Estimates for ideal, clean interfaces

With estimated r2SCAN+rVV10, we obtain for Cmcm SrSn(010) on Pnma Fe3C(010) an interfacial work of separation of 1.81 J/m^2.
Calculations on orthorhombic Ni2Ge(001) on a tetragonal TiAl(101) substrate with estimated r2SCAN+rVV10 yield an interfacial work of separation of 4.25 J/m^2.
Calculations on bcc Cr(110) on a cubic RbCl(110) substrate with estimated r2SCAN+rVV10 (remark: this method failed a lab check: work of separation) yield an interfacial work of separation of 0.57 J/m^2.
With estimated r2SCAN+rVV10, we obtain for the GaN(11−20) (wurtzite type)/Na(110) interface (remark: this method failed its lab check) an interfacial work of separation of 0.96 J/m^2.
With estimated r2SCAN+rVV10, we obtain for Pm-3m Ni3Si(110) on R-3c TeO3(0001) (remark: this method failed a lab check: work of separation) an interfacial work of separation of 4.35 J/m^2.
Calculations on C49 ZrSi2(010) on a hexagonal MnAs(10-10) substrate with estimated r2SCAN+rVV10 yield an interfacial work of separation of 2.07 J/m^2.
Calculations on β-W(100) on a trigonal Hf2N2S(01-11) substrate with estimated r2SCAN+rVV10 (remark: this method failed a lab check: work of separation) yield an interfacial work of separation of 2.95 J/m^2.
Calculations on cubic NbO(100) on a cubic MgS(100) substrate with estimated r2SCAN+rVV10 (remark: this method failed a lab check: work of separation) yield an interfacial work of separation of 0.99 J/m^2.
With estimated r2SCAN+rVV10, we obtain for tetragonal ZrS(001) on a cubic Cu3TaS4(100) substrate (remark: this method failed a lab check: work of separation) an interfacial work of separation of 0.71 J/m^2.
Calculations on monoclinic BiVO4(010) on a wolframite InNbO4(110) substrate with estimated r2SCAN+rVV10 yield an interfacial work of separation of 0.94 J/m^2.
With estimated r2SCAN+rVV10, we obtain for Rh(001) on Ga2O3(010) (β-gallia structure) (remark: this method failed a lab check: a work of adhesion's change between two substrates) an interfacial work of separation of 2.23 J/m^2.
Calculations on cubic Ni3Ge(100) on a rhombohedral NaHF2(01-12) substrate with estimated r2SCAN+rVV10 (remark: this method failed a lab check: work of separation) yield an interfacial work of separation of 0.56 J/m^2.
With estimated r2SCAN+rVV10, we obtain for P63/mmc Ti(0001) on I4/mmm Ba2PbO4(001) (remark: this method failed a lab check: work of separation) an interfacial work of separation of 4.11 J/m^2.
With estimated r2SCAN+rVV10, we obtain for Fm-3m ErAs(100) on I4/mmm La2BiO2(101) an interfacial work of separation of 0.95 J/m^2.
Calculations on the Si2N2O(110) (sinoite type)/Pt3Sn(111) interface with estimated r2SCAN+rVV10 (remark: this method failed its lab check) yield an interfacial work of separation of 1.92 J/m^2.
With estimated r2SCAN+rVV10, we obtain for orthorhombic BaPd(111) on a hexagonal WC(11-20) substrate an interfacial work of separation of 2.56 J/m^2.
Calculations on monoclinic Ni3Sn4(20-1) on a triclinic Fe3Al2Si3(001) substrate with estimated r2SCAN+rVV10 (remark: this method failed a lab check: work of separation) yield an interfacial work of separation of 2.87 J/m^2.
Calculations on Fm-3m Al(111) on P212121 ZnO2H2(001) with estimated r2SCAN+rVV10 (remark: this method failed a lab check: work of separation) yield an interfacial work of separation of 1.27 J/m^2.
With estimated r2SCAN+rVV10, we obtain for cubic Cs2SnCl6(110) on a cubic La2Hf2O7(110) substrate an interfacial work of separation of 0.54 J/m^2.
Calculations on Im-3m W(100) on Fm-3m TiC(100) with estimated r2SCAN+rVV10 yield an interfacial work of separation of 6.16 J/m^2.
Calculations on cubic Ag2O(110) on a rhombohedral AlF3(10-14) substrate with estimated r2SCAN+rVV10 yield an interfacial work of separation of 0.81 J/m^2.
With estimated r2SCAN+rVV10, we obtain for rhombohedral MgAl2Se4(0001) on an A-type Nd2O3(01-11) substrate an interfacial work of separation of 0.36 J/m^2.
With estimated r2SCAN+rVV10, we obtain for Immm Ti3B4(001) on Fm-3m Co(111) an interfacial work of separation of 4.09 J/m^2.
Calculations on the TiO2-terminated SrTiO3(001) (cubic perovskite type)/CuPd(110) interface with estimated r2SCAN+rVV10 (remark: this method failed a lab check: a work of adhesion's change between two substrates) yield an interfacial work of separation of 1.33 J/m^2.